Estimated by a model fitted to DFT

Q: What does ML-HSE give for Al migration by the interstitial mechanism in Si [Fd-3m] (diamond-cubic, charge 0)?
A: The migration barrier is 1.48 eV.

Task: estimate the ML-predicted HSE result for migration of the Si interstitial in rhombohedral LAO (net charge 0).
Answer: migration barrier 1.28 eV

Q: What does ML-estimated r²SCAN give for the Re–vacancy pair moving on the B sublattice in zinc-blende boron arsenide (doubly negative)?
A: The migration barrier is 3.3 eV.

Q: What does ML-predicted r²SCAN give for Ge migration by the interstitial mechanism in AlAs [F-43m] (zinc-blende, charge -2)?
A: The migration barrier is 1.13 eV.

Task: estimate the estimated HSE result for migration of the As interstitial in orthorhombic yttrium trifluoride (singly positive).
Answer: migration barrier 0.98 eV

Task: estimate the surrogate r²SCAN result for migration of the Ga interstitial in cuprite copper(I) oxide (triply positive).
Answer: migration barrier 0.58 eV

Task: estimate the surrogate r²SCAN result for the Te–vacancy pair moving on the O sublattice in wurtzite zinc(II) oxide (doubly positive).
Answer: migration barrier 2.02 eV

Q: What does ML-r²SCAN give for migration of the Se interstitial in ordered ferroelectric HZO (doubly positive)?
A: The migration barrier is 1.46 eV.

Task: estimate the ML-predicted r²SCAN result for migration of the He interstitial in bixbyite indium(III) oxide (doubly positive).
Answer: migration barrier 1.19 eV

Task: estimate the estimated HSE result for the Sn–vacancy pair moving on the Zn sublattice in zinc-blende ZnS (doubly negative).
Answer: migration barrier 1.62 eV

Task: estimate the ML-r²SCAN result for migration of the Pd interstitial in bixbyite scandia (doubly positive).
Answer: migration barrier 1.89 eV

Task: estimate the ML-r²SCAN result for migration of the C interstitial in tetragonal zirconium dioxide (net charge +4).
Answer: migration barrier 1.37 eV